Estimates from a network trained on simulations for materials that may not exist (not calculations).

| Crystal | Symmetry | Functional | Result |
|---|---|---|---|
| LaWN3 | R3c | ML-r²SCAN | electronic contribution to the dielectric constant from r2SCAN 11.4 |
| Zr$_{2}$CaO$_{5}$ | P2$_{1}$/c | ML-HSE06 | high-frequency relative permittivity 4.03 |
| Cd$_{4}$MgO$_{5}$ | I$\bar{4}$ | ML-PBEsol+U | high-frequency relative permittivity 5.67 |
| Ca$_{2}$MgSe$_{3}$ | Imm2 | ML-r²SCAN | high-frequency relative permittivity 4.76 |
| In$_{2}$CdGeP$_{4}$ | Pmn2$_{1}$ | ML-r2SCAN and r2SCAN+rVV10 | high-frequency relative permittivity 9.8 |
| LiSn$_{2}$O$_{6}$H$_{3}$ | P3m1 | ML-r²SCAN | high-frequency relative permittivity 3.18 |
| LiC$_{4}$OTiH$_{7}$Cl | C2/m | ML-HSE06 | high-frequency relative permittivity 2.88 |
| CaInNpCl6 | P-31c | ML-HSE06 | high-frequency relative permittivity 2.99 |
| CdC2O2N2 | R3c | ML-HSE06 | high-frequency relative permittivity 3.04 |
| CuAc$_{2}$CO$_{6}$ | P2$_{1}$/c | ML-HSE06, on the structure from r2SCAN+U | high-frequency relative permittivity 4.05 |
| Ta$_{2}$Li$_{8}$O$_{9}$ | P$\bar{1}$ | ML-HSE06 | high-frequency relative permittivity 3.31 |
| MgHgS2 | P3m1 | ML-HSE06 | high-frequency relative permittivity 5.38 |